{"compound": "Au2Rh2Sn", "space_group": "P63/mmc, #194", "method": "ML-r²SCAN", "heat of formation [eV atom⁻¹]": -0.12}
{"compound": "Sr4Pd5Zn3", "space_group": "P-6m2, #187", "method": "ML-r²SCAN", "heat of formation [eV atom⁻¹]": -0.59}
{"compound": "YHf2Ga9", "space_group": "P4/mmm", "method": "ML-r²SCAN", "heat of formation [eV atom⁻¹]": -0.43}
{"compound": "K3MnCrO8", "space_group": "R3m, #160", "method": "ML-r²SCAN+rVV10", "heat of formation [eV atom⁻¹]": -1.89}
{"compound": "TaIrP", "space_group": "F-43m, #216", "method": "ML-HSEsol", "heat of formation [eV atom⁻¹]": -0.53}
{"compound": "Zr8Ta3AlHgPb4", "space_group": "P-3m1, #164", "method": "ML-r²SCAN", "heat of formation [eV atom⁻¹]": -0.24}
{"compound": "ScTa2Co9", "space_group": "R-3m, #166", "method": "ML-r²SCAN", "heat of formation [eV atom⁻¹]": -0.08}
{"compound": "LaTiNbO6", "space_group": "P2/c, #13", "method": "ML-r²SCAN", "heat of formation [eV atom⁻¹]": -3.41}